Cs6BSb3 (P21/m) by ML-r2SCAN+rVV10 -> shear elastic modulus 7.5 GPa
Ca3ZnN3 (P4/mmm) by ML-r²SCAN -> shear elastic modulus 46.5 GPa
MnSc3O8 (C2) by ML-r2SCAN+U -> shear elastic modulus 62 GPa
Zr5Co2Ge (I4/mcm) by ML-r²SCAN -> shear elastic modulus 32.8 GPa
ZrCo4Cu (F-43m) by ML-r²SCAN -> shear elastic modulus 48.3 GPa
Pd14RuSi (P4/mmm) by ML-r²SCAN -> shear elastic modulus 51 GPa
ScGaHfO5 (Cc) by ML-r2SCAN+U -> shear elastic modulus 74 GPa
Pr2CaNi7P2 (Cm) by ML-r²SCAN -> shear elastic modulus 48.5 GPa